Within ML-HSE06 hybrid DFT, Sr(BF4)Br (No. 31) is found to have an estimated E_g of 6.26 eV.
Within ML-HSE06 hybrid DFT, Li2PbUO6 (No. 146) is found to have an estimated E_g of 3.07 eV.
Within ML-HSE06 hybrid DFT, NaCu2TaSe4 (No. 111) is found to have an estimated E_g of 2.59 eV.
LiInF4 (No. 14) was studied in ML-HSE06 hybrid DFT, where its estimated E_g equals 6.65 eV.
Within ML-HSE06 hybrid DFT, C16H32N6NiO14 (No. 2) is found to have an estimated E_g of 4.22 eV.
NiMoO4 (No. 14) was studied in ML-HSE06 hybrid DFT, where its estimated E_g equals 4.15 eV.
KGa2VN4 (No. 152) was studied in ML-HSE06 hybrid DFT, where its estimated E_g equals 2.85 eV.
Ca3SnP16F48 (R3m) was studied in ML-HSE06 hybrid DFT, where its estimated E_g equals 4.33 eV.
ZnMnSeS (R3m) was studied in ML-HSE06 hybrid DFT, where its estimated E_g equals 3.03 eV.
Within ML-DD-RSH-CAM with spin-orbit coupling, Mg3TeO6 (No. 148) is found to have an estimated E_g of 7.30 eV.
Within ML-HSE06 hybrid DFT, AgMgPS4 (No. 82) is found to have an estimated E_g of 3.59 eV.
AgInSiTe4 (I-4) was studied in ML-HSE06 hybrid DFT, where its estimated E_g equals 1.81 eV.
Within ML-HSE06 hybrid DFT, CsAuH2 (No. 140) is found to have an estimated E_g of 2.72 eV.
Ti3Ge9Se4S32 (No. 164) was studied in ML-HSE06 hybrid DFT, where its estimated E_g equals 1.57 eV.
Within ML-HSE06 hybrid DFT, V7Se2O9F14 (C2/m) is found to have an estimated E_g of 1.73 eV.
Within ML-HSE06 hybrid DFT, KCu7In8S16 (No. 82) is found to have an estimated E_g of 1.27 eV.
KInO2 (No. 166) was studied in ML-HSE06+D3, where its estimated E_g equals 3.86 eV.
Cs2S2 (No. 71) was studied in an ML model of an optimally tuned hybrid with spin-orbit coupling, where its estimated E_g equals 4.29 eV.
Within an ML model of an optimally tuned hybrid with spin-orbit coupling, CdZnSb4 (No. 19) is found to have an estimated E_g of 0.95 eV.
Within ML-HSE06 hybrid DFT, Li8Bi3Ti5O24 (No. 12) is found to have an estimated E_g of 0.89 eV.
Within ML-HSE06 hybrid DFT, Ca6PO4 (No. 63) is found to have an estimated E_g of 0.00 eV.
Within ML-HSE06+D3, CsBe2SbTe (No. 62) is found to have an estimated E_g of 1.61 eV.
C13H17NOS (No. 2) was studied in ML-HSE06 hybrid DFT, where its estimated E_g equals 4.15 eV.
Rb2CuSiO4 (No. 15) was studied in ML-HSE06 hybrid DFT, where its estimated E_g equals 3.72 eV.
KNa3Sr4Sb3As (No. 2) was studied in ML-HSE06 hybrid DFT, where its estimated E_g equals 1.63 eV.
Within ML-HSE06 hybrid DFT, LaTa2Ge2 (No. 129) is found to have an estimated E_g of 0.00 eV.
KSnSb (P4/mmm) was studied in ML-HSE06 hybrid DFT, where its estimated E_g equals 0.15 eV.
BaMgF6 (No. 12) was studied in ML-HSE06 hybrid DFT, where its estimated E_g equals 3.00 eV.
Within ML-HSE06 hybrid DFT, YRu3Si2 (No. 12) is found to have an estimated E_g of 0.00 eV.
Mg2In3BS8 (No. 63) was studied in ML-HSE06 hybrid DFT, where its estimated E_g equals 2.13 eV.
Within ML-HSE06 hybrid DFT, MnU2O6 (No. 150) is found to have an estimated E_g of 3.03 eV.
Mg9In14GeS32 (No. 1) was studied in ML-HSE06 hybrid DFT, where its estimated E_g equals 2.50 eV.